Calculated results with some random noise added

approximate hybrid DFT (HSE06) gives Sn on Hf's site next to Sn on Hf's site in monoclinic HfO2 (P21/c) a pairing energy (isolated defects minus complex) for (Sn_Hf–Sn_Hf)[0] formed from Sn_Hf[0] + Sn_Hf[0] of 0.02 eV. approximate hybrid DFT (HSE06) predicts that B on C's site next to S on C's site in C (Fd-3m) has a charge-state transition level (0/-) referenced to the VBM of 4.74 eV.